crystal	theory	remark	conduction band lineup (NaNbO$_3$ measured from K$_{0.5}$Na$_{0.5}$TaO$_3$) [eV]
K$_x$Na$_{1-x}$TaO$_3$ (x = 0.5)/NaNbO$_3$ heterostructure on a (001) SrTiO$_3$ substrate	an ML model of a dielectric-dependent hybrid with spin–orbit coupling	this method failed a lab check	-0.47